Estimated by a model fitted to DFT

According to estimated HSE06, a vacancy of Zr next to interstitial vanadium (V, which isn't a vacancy) in monoclinic ZrO2 (P21/c) (remark: shallow levels aren't counted) has a charge-state transition level (2+/+) under the CBM of 4.27 eV.

According to estimated HSE06, substitutional I on the C site directly beside Cl at a site normally held by C in 4H-SiC (P63mc) has a binding energy (positive if they attract) (Cl_C(+1) + I_C(+1) → Cl_C–I_C(+2)) of 0.35 eV.